{"formula": "Ca2Pd3P4", "sg": "Ibam, No. 72", "xc": "ML-DFT-r2SCAN", "reflectance (450 nm) [%]": 36.6}
{"formula": "BaScGa4", "sg": "Imm2, No. 44", "xc": "ML-DFT-r2SCAN", "reflectance (450 nm) [%]": 53.9}
{"formula": "HfZr6Rh2", "sg": "Pnc2, No. 30", "xc": "ML-DFT-r2SCAN", "reflectance (450 nm) [%]": 54.6}
{"formula": "ZrCu4Zn5", "sg": "P4/mmm, No. 123", "xc": "ML-DFT-r2SCAN", "reflectance (450 nm) [%]": 43.5}